Estimated by a model fitted to DFT

We ran ML-estimated r²SCAN+rVV10 on Al(111) on Si-ended Ti3SiC2(0001) (312 MAX structure) (remark: this method has passed no lab check, and failed one on pairs that react) and found that its work of separation is 2.3 J/m². We ran ML-estimated r²SCAN+rVV10 on cubic Cu3Au(100) grown on cubic VH2(111) and found that its work of separation is 2.65 J/m². We ran ML-estimated r²SCAN+rVV10 on hexagonal MgB2(0001) grown on rhombohedral RbTmS2(0001) (remark: this method failed a lab check: work of separation) and found that its work of separation is 0.57 J/m². When bcc Na(111) grown on tetragonal CsAgO(101) is calculated with ML-estimated r²SCAN+rVV10 (remark: this method failed a lab check: work of separation), the work of separation is 0.63 J/m². We ran ML-estimated r²SCAN+rVV10 on orthorhombic CuTe(001) grown on orthorhombic ZrPtGe(001) and found that its work of separation is 1.45 J/m². When Pm-3m BaMoO3(110) on Pbca PdSe2(001) is calculated with ML-estimated r²SCAN+rVV10 (remark: this method failed a lab check: work of separation), the work of separation is 0.75 J/m². We ran ML-estimated r²SCAN+rVV10 on hexagonal YCu5(10-10) grown on cubic TaIr3(100) and found that its work of separation is 4.44 J/m². When I41/amd Mo2N(001) on Pnnm RuP2(101) is calculated with ML-estimated r²SCAN+rVV10 (remark: this method failed a lab check: work of separation), the work of separation is 3.09 J/m².